At the ML model of a dielectric-dependent hybrid + spin-orbit coupling level, the β-Ga2O3–β-Ga1.75Al0.25O3 heterointerface, strained to β-Al0.5In0.25Ga1.25O3 (−201) (remark: this method failed a lab check) shows a VBO (β-Ga2O3 − β-Al0.25Ga1.75O3) of 0.01 eV.

At the ML model of a dielectric-dependent hybrid + spin-orbit coupling level, the SrHfO3–NaTaO3 heterointerface, strained to SrTiO3 (001) (remark: this method failed a lab check) shows a VBO (SrHfO3 − NaTaO3) of -0.04 eV.